Ba2SrAs2 [P21/c], (010) surface / ML-r2SCAN+rVV10 / isotropic part of the surface stress tensor (positive for tension): 0.23 N/m
Al5P3Se3 [Pmm2], temperature: 300 K / ML-r2SCAN / frequency at 50% cumulative lattice thermal conductivity: 66.6 cm⁻¹